Machine-learning estimates, not calculations

Task: estimate the ML-estimated HSE result for a defect pair of a Ti dopant on a Hf site and an In dopant on a Si site (TiHf–InSi) in zircon-type HfSiO4.
Answer: pairing energy for In_Si′ + Ti_Hf^{×} → (In_Si-Ti_Hf)′ (> 0 is attractive) 0.44 eV

Q: What does estimated HSE give for a defect pair of the Li interstitial and a C dopant on a Si site (Li_i–C_Si) in low quartz (SiO2) (remark: shallow levels aren't counted)?
A: The (-2/-1) double acceptor level above the valence band is 7.55 eV.

Task: estimate the ML-estimated HSE result for a defect pair of a Mn dopant on an Al site and a Ge dopant on an Al site (MnAl–GeAl) in w-AlN (remark: shallow levels aren't counted).
Answer: (-2/0) transition level above the valence band 5.15 eV

Task: estimate the ML-HSE result for Cl on O's site next to In on Y's site in cubic Y2O3 (Ia-3) (remark: shallow levels aren't counted).
Answer: (+1/+3) transition level above the valence band 0.24 eV

Q: What does estimated HSE give for a defect pair of a N dopant on an O site and a Mg dopant on a Zr site (NO–MgZr) in monoclinic HfZrO4 (Pc, monoclinic) (ordered alloy structure) (remark: shallow levels aren't counted)?
A: The (0/+1) donor level above the valence band is 2.3 eV.

Q: What does ML-r²SCAN give for diffusion of interstitial N in polar orthorhombic HfO2 (Pca2_1, orthorhombic) (triply negative)?
A: The migration barrier is 1.28 eV.

Task: estimate the ML-estimated HSE result for diffusion of interstitial Mo in zinc-blende AlAs (F-43m, cubic) (singly positive).
Answer: migration barrier 1.56 eV

Q: What does estimated HSE give for a defect pair of the Mn interstitial and a Ta dopant on a B site (Mn_i–Ta_B) in zinc-blende BN?
A: The pairing energy for Ta_B′ + Mn_i^{×} → (Ta_B-Mn_i)′ (> 0 is attractive) is 2.39 eV.